Surrogate-model predictions for known or invented materials (not first-principles results).

formula  symmetry  case  method  remark  result
β-Ga1.75In0.25O3/β-Ga0.5Al1.5O3 heterostructure, pseudomorphic on β-Al1.5In0.25Ga0.25O3(001)  -  -  an ML model of a dielectric-dependent hybrid + spin-orbit coupling  this method failed a lab check  barrier height for electrons going from the first layer to the second layer 1.55 eV
YPb3 deposited on GaN(10-10)  -  -  ML-r2SCAN meta-GGA  -  interface energy 0.30 J/m^2
Cd2TeSe  R3m  neutral missing cadmium atom (v_Cd), μ_Cd at the Cd-rich limit  ML-r²SCAN+rVV10  -  formation energy 2.64 eV
Li4P3NbO12  R3  Th on Li's site  ML-r²SCAN with HSE06 band edges  further charges may be stable  transition level ε(1+/0) measured from the VBM 4.14 eV
BaHf0.5Ti0.5O3/SrZr0.25Sn0.75O3 on PbSnO3(001)  -  -  an ML model of a dielectric-dependent hybrid + spin-orbit coupling  this method failed a lab check  barrier height for electrons going from the first layer to the second layer 0.59 eV
SiO2/HfO2 (amorphous, oxide dipole layer with Al/In = 50/50)  -  -  ML-r2SCAN meta-GGA  a learned potential made the glass; this method failed a lab check; the HfO2 is largely crystalline  shift in threshold voltage -0.015 V
Mg4RuRhSi2  P-6m2  -  ML-r2SCAN meta-GGA  -  estimated energy band gap 0.00 eV
Ti2CoSi2  C2/m  -  ML-r2SCAN meta-GGA  -  compression modulus 172 GPa
Ba4BiPO (110) surface  I4mm  from the bulk band edges  ML-HSE06 hybrid DFT  -  ionization potential 2.25 eV
Er5C2Br9  P2_1/c  -  ML-r²SCAN+rVV10  -  hole effective mass mh* 11.6 m0
IrV3Si2  P31c  -  ML-r2SCAN meta-GGA  -  formation enthalpy -0.63 eV/atom
Ba3GaN3  P63/m  -  ML-r²SCAN+rVV10  -  hole effective mass mh* 1.48 m0
Cs3ReO5 (010) surface  P2_1/c  -  ML-r2SCAN meta-GGA  -  E_surf 0.20 J/m^2
Pt31SnS32  Imm2  S vacancy  ML-r²SCAN with HSE06 band edges  further charges may be stable  acceptor ionization energy (0/1-) 0.89 eV
amorphous Ta2O5–La2O3–HfO2 (83 mol% Ta2O5, 5.7 mol% La2O3, 11.3 mol% HfO2)  -  -  ML-r²SCAN with HSE06's shift  a learned potential made the glass; this method failed a lab check  estimated optical band gap Eg from the Tauc plot 4.70 eV
interface between Mo(110) and B-terminated HfB2(0001)  -  -  ML-r²SCAN+rVV10  this method failed a lab check  work of separation 6.12 J/m^2